Learned estimates of DFT results for real and hypothetical materials (not simulated directly).

ML-r2SCAN+rVV10 run on Ba2MnGaTe5 [P-6m2] finished: vibrational free energy (200 K) = -23.7 meV/atom
ML-r2SCAN+U run on KNiF₃ [P6₃/mmc, #194] finished: vibrational free energy (200 K) = 26.7 meV/atom